Machine-learning estimates, not calculations

According to ML-r2SCAN+rVV10, a Nb3Au (110)/MgSc2S4 (100) stack (remark: this method failed a lab check: work of separation) has an interfacial work of separation of 2.3 J/m^2.